Q: What does ML-r2SCAN give for Rb3AsO4 (Pnma)?
A: The maximum polar LO phonon wavenumber is 825 1/cm.